A fitted model's guesses for materials that may not exist:

Crystal, Symmetry, Functional, Average volume per atom [Å³ per atom]
Fe2LaAs2, "I4/mmm, No. 139", ML-DFT (r2SCAN), 18.9
SnPdTe3, "C2/m, No. 12", ML-r2SCAN+rVV10, 31.2
Fr6Na3F2, P4/mbm, ML-r2SCAN+rVV10, 46.0
Pt5Au2Ag2, "C2/m, No. 12", ML-DFT (r2SCAN), 16.1